# Predictions of a model fitted to DFT for possibly hypothetical materials (not simulated directly)

ML-r2SCAN+rVV10 shifted to the HSE06 gap gives C18H8F6N2 (P21/c, no. 14) a zero-frequency electronic refractive index of 1.8.